Estimated by a model fitted to DFT

ML-HSE06 run on α-Al2O3 (space group R-3c), Sn on Al's site next to a vacancy of O (remark: shallow levels aren't counted) finished: transition level above valence band (-2/-3) = 7.76 eV
ML-HSE06 run on monoclinic HfO2 (space group P21/c), Sc on Hf's site next to interstitial Ni (remark: shallow levels aren't counted) finished: transition level above valence band (-1/-2) = 5.56 eV
ML-predicted HSE06 run on monoclinic O2Zr (space group P2_1/c, no. 14), pair made of Fe at the Zr position and Ta at the Zr position finished: binding energy (positive if they attract) (Fe_Zr(-1) + Ta_Zr(+1) → Fe_Zr–Ta_Zr(0)) = 0.26 eV
ML-predicted HSE06 run on CSi (space group F-43m, no. 216), Ru hopping between interstitial positions, 3C, q=0 finished: migration barrier = 2.25 eV
surrogate HSE06 run on O2Ti (space group I4_1/amd, no. 141), Ni hopping between interstitial positions, anatase, q=+4 finished: migration barrier = 1.18 eV
ML-estimated HSE06 run on rhombohedral LaAlO3 (space group R-3c), Cu on Al's site next to a vacancy of Al finished: binding energy (positive if they attract) (Cu_Al(-2) + v_Al(-3) → Cu_Al–v_Al(-5)) = -0.81 eV
ML-HSE06 run on GaInO4Zn (space group P2/m, no. 10), pair made of Ga on the Zn site and Nb at the Ga position, ordered arrangement of the alloy atoms finished: binding energy (positive if they attract) (Fermi level at the conduction band's bottom) = -0.62 eV
ML-predicted HSE06 run on α-quartz O2Si (space group P3_221, no. 154), pair made of Be at the Si position and C at the Si position (remark: shallow levels aren't counted) finished: transition level above valence band (-1/-2) = 3.59 eV